{"compound": "SrSi2 (strontium disilicide)", "space_group": "R-3m, no. 166", "method": "ML-r2SCAN", "unscreened Drude plasma energy [eV]": 2.5}